These calculated values have been blurred a little, so none is exact

crystal & case & theory & remark & complex binding energy (positive if bound) for $\mathrm{N_{O}}^{4+}$ + $\mathrm{Si_{Hf}}^{0}$ → ($\mathrm{N_{O}}$-$\mathrm{Si_{Hf}}$)$^{4+}$ [eV] \\
\hline
monoclinic hafnia & Si–N defect pair (SiHf–NO) & approximate HSE06 & N_O–Si_Hf(+4) has rearranged away from the named sites & 2.72 \\